Estimated by a model fitted to DFT

| compound | space group | case | functional | remark | result |
|---|---|---|---|---|---|
| hafnon, HfSiO4 | - | nearest-neighbour pair of W on the Hf sublattice and an extra F atom between lattice sites | surrogate HSE06 | shallow levels aren't counted | thermodynamic -4/-5 level above the valence band 7.03 eV |
| β-Ga2O3 | - | Mo_Ga-S_O complex | ML-estimated HSE06 | shallow levels aren't counted | transition level above valence band (+5/+3) 0.88 eV |
| monoclinic HfO2 | P21/c | Cu on Hf's site next to Mg on Hf's site | surrogate HSE06 | shallow levels aren't counted | -2/-3 level, VBM-referenced 1.83 eV |
| InGaZnO4 | P2/m | Sn substituting for In beside Mg replacing a Ga atom, an ordered alloy | ML-estimated HSE06 | shallow levels aren't counted | thermodynamic charge transition level (+1/0) from the valence band 0.11 eV |
| HfZrO4 | Pc | Lu on Zr's site next to interstitial Cu, an ordered alloy | ML-predicted HSE06 | shallow levels aren't counted | +1/0 thermodynamic level (from VBM) 2.53 eV |
| silicon | - | Au_Si-Pd_Si pair | ML-predicted HSE06 | shallow levels aren't counted | +1/0 charge-state transition energy above the VBM 0.33 eV |
| α-quartz SiO2 | P3221 | nearest-neighbour pair of Ca at a site normally held by Si and an interstitial Be atom | surrogate HSE06 | shallow levels aren't counted | ε(0/-1) above the valence band maximum 6.35 eV |
| monoclinic ZrO2 | P21/c | nearest-neighbor pair of an extra, interstitial N atom and substitutional F on the O sublattice | ML-predicted HSE06 | shallow levels aren't counted | transition level for +3/+2 relative to the VBM 1.85 eV |
| alpha-Al2O3 | R-3c | nearest-neighbor pair of interstitial sodium and boron in place of one aluminum atom | ML-estimated HSE06 | shallow levels aren't counted | +1/-1 level, VBM-referenced 6.53 eV |
| bulk hexagonal BN | - | complex of Nb occupying one B site and the B-on-N substitution at nearest-neighbour separation | surrogate HSE06 | shallow levels aren't counted | ε(0/-1) − E_V 4.01 eV |
| 3C-SiC | - | O_C substitution beside Cl substituting for C | ML-estimated HSE06 | shallow levels aren't counted | +5/+3 level, VBM-referenced 0.39 eV |
| rock-salt MgO | - | nearest-neighbor pair of a H_i interstitial and substitutional silver on the magnesium sublattice | estimated HSE06 | shallow levels aren't counted | ε(+2/+1) − E_V 0.16 eV |
| A-type La2O3 | - | W on La's site next to interstitial F | ML-HSE06 | shallow levels aren't counted | -1/-2 level, VBM-referenced 4.6 eV |
| zinc-blende GaAs | - | C on As's site next to Re on Ga's site | surrogate HSE06 | shallow levels aren't counted | ε(+1/0) above the valence band maximum 0.56 eV |
| rutile GeO2 | P42/mnm | complex of a cobalt atom at an interstitial site and a Cr_i interstitial | ML-HSE06 | shallow levels aren't counted | (+2/+1) level measured from the valence band maximum 2.74 eV |